Source of all values: a machine-learned model estimating the named method's output, not calculations or measurements. Some random noise has been added.

Within ML-r2SCAN+rVV10, the work of separation (relaxed separated slabs minus the joined interface, per unit area, with the impurity on its preferred side) for ZrN(001) (rock salt structure) covered first with a sheet density of 8.4e14 N atoms per cm² and then with Cu(001) (remark: this method has passed no lab check, and failed one on pairs that react) comes to 2.55 J/m².
Applied to interstitial S with the Ta-on-Si substitution as its nearest neighbour in SiGe, ordered as zinc blende (the real alloy is random), ML-HSE06 gives the neutral binding energy (referenced to the two isolated neutral defects, positive if pairing is favoured) as about 2.5 eV.
In the case of Ni(111) on Si3N4(0001) (α-silicon nitride structure) with 5.8 atoms of N per square nanometre between them (remark: this method failed its lab check), the relaxed separation work from ML-r2SCAN+rVV10 is 1.9 J/m2.
The predicted complex binding energy (sum of the two neutral formation energies minus that of the neutral pair) for the first-neighbour pair formed by one Ca atom in place of a host Ga atom and Al substituting for Ga in zinc-blende GaP, using ML-HSE06, is 0.8 eV.
Based on ML-HSE06, the binding energy (separated minus paired, all defects neutral) for O at an interstitial site directly beside interstitial vanadium in fluorite CaF2 is estimated at 7.3 eV.
The ML-r2SCAN functional places the interface segregation energy (referenced to the dopant inside the semiconductor, negative if the best interface site attracts it) for the CaSi/Si(110) heterointerface hosting the S interstitial (remark: an idealized interface) at -2.9 eV.
